Machine-learning estimates, not calculations

ML-estimated HSE06 predicts that the nearest-neighbour configuration of one Y atom in place of a host Al atom and Mn occupying one La site in rhombohedral LaAlO3 has a binding energy (positive if they attract) (between neutral defects) of 0.52 eV.
ML-estimated HSE06 gives La on W's site next to Sn on W's site in tungstenite (WS2) (space group P63/mmc) a binding energy (attraction positive) for La_W(-1) + Sn_W(-1) → La_W–Sn_W(-2) of 0.06 eV.